Rough figures, taken from calculations and perturbed at random

formula & system & functional & remark & result \\
\hline
monoclinic HfO2 & Sn_Hf-N_i pair & approximate HSE06 & Sn_Hf–N_i(+5) may not be converged & +5/+3 thermodynamic level below the CBM 5.71 eV \\
monoclinic ZrO2 & substitutional Ti on the Zr site and N occupying one O site side by side & approximate HSE06 & - & ε(-1/-2) measured down from the conduction band edge 1.35 eV \\